Machine-learning estimates, not calculations

germanium, substitutional Zr on the Ge site and the Sb_Ge substitutional defect on neighbouring sites
functional: estimated HSE06
E_B (neutral): 0.15 eV

α-quartz SiO2, C on O's site next to Nb on Si's site
functional: ML-estimated HSE06
energy released by the reaction C_O(-1) + Nb_Si(0) → C_O–Nb_Si(-1): 2.85 eV

monoclinic ZrO2, B_Zr-N_O pair
functional: ML-predicted HSE06
binding energy (positive if they attract) (Fermi level at the host's own trapped hole's level): 3.36 eV

zinc-blende ZnTe, nearest-neighbor pair of a Na atom at an interstitial site and Si substituting for Te
functional: estimated HSE06
binding energy of the -1 complex: 0.87 eV

monoclinic HfO2, La_Hf-Co_i pair
functional: ML-predicted HSE06
binding energy (positive if they attract) (between neutral defects): 3.87 eV

wurtzite AlN, Ga on Al's site next to interstitial H
functional: surrogate HSE06
binding energy of the complex formed via Ga_Al(0) + H_i(-1) → Ga_Al–H_i(-1): 0.06 eV

4H-SiC (P63mc), single S atom replacing Si directly beside one Ge atom in place of a host C atom
functional: ML-estimated HSE06
binding energy (Fermi level at the valence band's top): 0.44 eV

wurtzite GaN, nearest-neighbor pair of Na replacing a Ga atom and Ca on the Ga site
functional: ML-estimated HSE06
charge-conserving binding energy for Ca_Ga(0) + Na_Ga(0) → Ca_Ga–Na_Ga(0): 0.93 eV

diamond cubic Si (Fd-3m), interstitial manganese beside an extra, interstitial lithium atom
functional: ML-estimated HSE06
pair binding energy for a Fermi level at the conduction band's bottom: 0.49 eV

θ-Al2O3, Y_Al-F_i complex
functional: surrogate HSE06
pair binding energy at total charge -1: 0.77 eV

monoclinic Ga2O3, Cu_Ga-Ge_Ga pair
functional: ML-estimated HSE06
binding energy (positive if they attract) (Cu_Ga(-2) + Ge_Ga(+1) → Cu_Ga–Ge_Ga(-1)): 0.92 eV

cassiterite (SnO2), Si on Sn's site next to interstitial C
functional: ML-estimated HSE06
binding energy with pair and constituents neutral: 1.44 eV